# Properties predicted by machine learning for materials that may not exist

MgNi2Ga [P4/mcc] | ML-r²SCAN | plasma frequency ωp 6.23 eV
LuYb3S6 [P21/m], (10-1) surface | ML-r2SCAN+rVV10 | electron work function 5.87 eV
In0.4375Al0.5625As/ZnS0.375Te0.625 on InP(001) | ML-HSE06 + spin-orbit coupling (remark: this method failed a lab check) | valence band step from ZnS0.375Te0.625 to In0.4375Al0.5625As 0.00 eV
indium aluminum nitride InAl3N4 [P-43m, No. 215], Al_{In}, growth conditions giving the lowest defect formation energy | ML-r2SCAN with HSE06 band edges (remark: further charges may be stable) | midgap formation energy -0.33 eV
amorphous Bi66Ti24Pb10 oxide | ML-r2SCAN with HSE06's shift (remark: a learned potential made the glass; this method failed a lab check) | estimated Tauc optical gap 3.29 eV
amorphous zirconium aluminum silicon oxide (Al/(Zr+Al+Si) = 0.18, Si/(Zr+Al+Si) = 0.08) | ML-r2SCAN+rVV10 (remark: a learned potential made the glass) | formation energy E_f -3.53 eV/atom
K2IrS5 [Pnma] | ML-HSE | high-frequency dielectric constant 5.09
gallium nickel molybdenum oxide GaNi2Mo2O8 [F-43m, No. 216] | ML-r²SCAN | electron effective mass m* 8.8 m₀
hafnium chromium germanide HfCr3Ge2 [P6_3/mmc, No. 194] | ML-r²SCAN (remark: without LO-TO splitting) | highest phonon wavenumber at q = 0 (without LO–TO splitting) 292 cm⁻¹
Zr3Ti3MoPd9 [P-1] | ML-r²SCAN | estimated Eg 0.00 eV
intermetallic Sr3Ru4Ga2 [C2/m, No. 12] | ML-r²SCAN | plasma frequency ωp 2.72 eV
vanadium titanium oxide V2Ti2O9 [C2/m, No. 12] | ML-r²SCAN | high-frequency dielectric constant 5.93
amorphous Mg9Ga10Se81 | ML-r2SCAN+D3 (remark: a learned potential made the glass) | energy of formation -0.24 eV/atom
intermetallic CaRhAl3 [I4mm, No. 107] | ML-r²SCAN | bulk modulus B0 81 GPa
Hf(0001) on Ni2B(112) (CuAl2 structure) | ML-r2SCAN+rVV10 (remark: this method failed a lab check) | ideal work of separation 4.79 J/m²
gadolinium indium selenide GdIn13Se21 [P3, No. 143] | ML-r2SCAN+rVV10 | effective mass of a hole (m*h) 2.01 m₀